Surrogate-model predictions

Within ML-predicted r2SCAN+rVV10, tetragonal BaO2(001) covered by tetragonal Mo2B(001) (remark: this method failed a lab check: work of separation) is found to have an ideal work of separation (W_sep) of 5.01 J m⁻².

Within ML-predicted r2SCAN+rVV10, P-3m1 Ni2In3(01-11) on Fm-3m DyH2(110) is found to have an ideal work of separation (W_sep) of 1.52 J m⁻².

Within ML-predicted r2SCAN+rVV10, C54 RuAl2(001) covered by orthorhombic Na2PtO2(001) is found to have an ideal work of separation (W_sep) of 0.97 J m⁻².

Within ML-predicted r2SCAN+rVV10, Nb(110)/YOF(0001) (remark: this method failed a lab check: a work of adhesion's change between two substrates) is found to have a separation work of 0.65 J m⁻².